# Learned estimates of DFT results for materials that may not exist

When Ca2Mg4AsP3 in P-3m1, #164 is calculated with ML-r²SCAN+rVV10, the mean electron effective mass is 0.45 m_e.

When a dilute solid solution of ruthenium in germanium in I4_1/amd, #141 is calculated with ML-r²SCAN, the heat of solution from its element is 0.39 eV.

We ran ML-r²SCAN on the amorphous SiO2/HfO2 interface modified by a layer of protactinium oxide (remark: a learned potential made the glass; this method failed a lab check; the HfO2 is largely crystalline) and found that its threshold shift is -0.213 V.

When La7Rh4Pd in Cm is calculated with ML-r²SCAN, the estimated band gap is 0.00 eV.

We ran ML-r²SCAN, quasi-harmonic to first order on TmCo6B4 in P6/mmm and found that its mean linear thermal expansion at 300 K by r2SCAN is 7.9 10⁻⁶/K.

We ran ML-HSE06 on LiH4IO6·H2O in P-1, #2 and found that its estimated band gap is 4.71 eV.

We ran ML-r²SCAN with HSE06's shift on melt-quenched amorphous magnesium indium hafnium oxide (Mg0.46In0.36Hf0.18O1.36) (remark: a learned potential made the glass; this method failed a lab check) and found that its estimated Tauc gap is 3.43 eV.

When CuBe2BS4 in Pnma is calculated with ML-r²SCAN+rVV10, the formation energy is -0.77 eV/atom.

We ran ML-r²SCAN+U on Mg6ZnBaO8 (magnesium zinc barium oxide) in P4/mmm, #123 and found that its formation energy is -2.73 eV/atom.

We ran ML-r²SCAN+rVV10 on Rb2ZnGa2Hg2Te7 in P-1, #2 and found that its estimated band gap is 1.25 eV.

We ran an ML model of a dielectric-dependent hybrid with spin–orbit coupling on the KTa0.5Sb0.5O3/SrSnO3 interface, strained to Ba0.5Pb0.5ZrO3 (001) (remark: this method failed a lab check) and found that its electron barrier from the first layer into the second is -0.64 eV.

When W3Ni4Pt2 in P21/m is calculated with ML-r²SCAN, the shear modulus is 110 GPa.